ML-r²SCAN+U predicts that Cd1 F9 K3 Ni2 (#164) has an electron effective mass of 0.84 m_e.